# Learned estimates of DFT results

- AcCoB3O7 (Cmme), at 300 K: ML-r2SCAN+U isotopically pure lattice thermal conductivity 9.6 W/mK
- MgCdZn2S4 (P-4m2), Cd_S center: ML-DD-RSH-CAM (remark: further charges may be stable) E(+/0) - E_VBM 2.78 eV
- La2MgPtO6 (P63/mmc): ML-HSE06 electronic dielectric constant 4.57
- tetragonal Pd4S(100)/monoclinic Te2O5(001) junction: ML-r2SCAN+rVV10 (remark: this method failed a lab check) work of separation 1.22 J m-2